Estimates, from a fitted model

# ML-estimated band gap [eV]
Mg0.1Ba0.9Sm2Te4 (Pnma, #62) | 1.31
Na3Gd4Si6Sb3S24 | 2.46
H2Hf6O13 | 5.35
Bi2Te0.91Se2.09 | 0.23
P0.8As0.2Mo2S8 | 1.95
BaMg2N2 | 2.32
SrYErTe2S10 | 1.89
Cs2Hf0.97Re0.03Cl6 | 3.71